We used a machine-learned model to estimate what the named method would give for every value below; these are not calculations or measurements. Some random noise has been added.

Turning to an interstitial B atom trapped by the vacancy-dopant cluster SbV in diamond-cubic germanium, the ML-estimated HSE06 interstitial detachment energy (cost of moving the added interstitial far from the cluster, all species neutral) amounts to 5.89 eV.
The ML-estimated HSE06 data give the binding energy (positive if they attract) (between neutral defects) for a defect pair of the S interstitial and the O interstitial in elemental silicon (Si) as about 0.6 eV.
The predicted association energy (> 0 is attractive) for neutral pair from neutral constituents for the Cu_Ge–Nb_Ge center in diamond-cubic Ge, using ML-estimated HSE06, is 1.54 eV.
In ML-estimated HSE06, the binding energy (positive if they attract) (between neutral defects) associated with the Li–Ag complex (Li(i)–Ag(i)) in diamond cubic Si is 0.75 eV.
Turning to a substitutional N impurity complexed with a substitutional Zr impurity (N_Si–Zr_Si) in Si, the ML-estimated HSE06 binding energy for neutral pair from neutral constituents (isolated defects minus complex) amounts to 2.2 eV.
[ML-estimated HSE06] The pairing energy (positive = bound) for neutral defects for P on Ge's site next to interstitial Na in zinc-blende SiGe (F-43m, an ordered alloy) is 0.4 eV.
Going by ML-estimated HSE06, the binding energy (positive if they attract) (between neutral defects) for C on Ge's site next to Ni on Si's site in zinc-blende SiGe (F-43m, an ordered alloy) should be about 0.5 eV.
ML-estimated HSE06 | a germanium–chromium defect pair (Ge_Si–Crᵢ) in diamond cubic silicon (Fd3̄m, no. 227) | E_bind (isolated defects minus complex) for neutral pair from neutral constituents | about 0.1 eV
The Eb (positive means attraction) for neutral defects for the fluorine–gold complex (F_i–Au_i) in diamond cubic silicon (Fd-3m), according to ML-estimated HSE06, is 1.0 eV.
The trapping energy (energy released when the neutral cluster binds one more neutral interstitial) that ML-estimated HSE06 assigns to a vacancy with one C on neighbouring lattice sites in diamond-cubic Ge (Fd-3m) with interstitial Ru attached is 4.2 eV.
The ML-estimated HSE06 value of the attachment energy (one extra neutral interstitial joining a neutral cluster, positive if bound) for the dopant-decorated vacancy Sb3V in diamond-cubic germanium with F at an interstitial site attached is 1.8 eV.
Next is an extra S atom between lattice sites added to the C2V cluster in diamond cubic silicon, where ML-estimated HSE06 puts the attachment energy (one extra neutral interstitial joining a neutral cluster, positive if bound) at 4.91 eV.
The value we adopt for the ML-estimated HSE06 binding energy (positive if they attract) (between neutral defects) of Ni on Si's site next to interstitial Al in diamond cubic Si (Fd-3m) is about 2.5 eV.
What does ML-estimated HSE06 give for the neutral-interstitial binding energy of a complex of one vacancy and four Te on adjoining lattice sites in diamond-cubic Ge (Fd-3m) after capturing interstitial F? 1.7 eV.
Q: What is the ML-estimated HSE06 full dissociation energy (cost of separating the cluster into a vacancy and individual dopants, all neutral) for a monovacancy with one Zn and one Bi substituted in its first shell in diamond cubic Si (Fd-3m)? A: 4.0 eV.
Density functional theory with ML-estimated HSE06 puts the pairing energy (neutral pair from neutral constituents, positive means attraction) for the (O_Si–Bᵢ) defect complex in zinc-blende Si₀.₅Ge₀.₅ (F4̄3m, ordered alloy) at 4.09 eV.
For the Ni-Mn pair (Ni_i–Mn_i) in Si (elemental silicon), the complex binding energy for neutral defects (positive if bound) at the ML-estimated HSE06 level of theory is about 1.4 eV.
